According to ML-r2SCAN with spin–orbit coupling, SrPF5 (space group Cm) has a r2SCAN gap with the coupling of 5.9 eV.
At the ML-r2SCAN with spin–orbit coupling level, Ca6SeS5 (space group No. 12) shows a r2SCAN gap with the coupling of 2.7 eV.
According to ML-r2SCAN with spin–orbit coupling, LiMg4CoF12 (space group No. 18) has a r2SCAN gap with the coupling of 2.0 eV.
At the ML-r2SCAN with spin–orbit coupling level, CaBi4Ge3O13 (space group No. 173) shows a r2SCAN gap with the coupling of 3.3 eV.
At the ML-r2SCAN with spin–orbit coupling level, La2Cd2AgS2Cl7 (space group P21/c) shows a r2SCAN gap with the coupling of 3.0 eV.
According to ML-r2SCAN with spin–orbit coupling, TlLi(SO4)2 (space group No. 12) has a r2SCAN gap with the coupling of 2.5 eV.
At the ML-r2SCAN with spin–orbit coupling level, C8H6FSnO (space group P21) shows a r2SCAN gap with the coupling of 2.9 eV.
At the ML-r2SCAN with spin–orbit coupling level, Ga36SbN35 (space group No. 156) shows a r2SCAN gap with the coupling of 1.2 eV.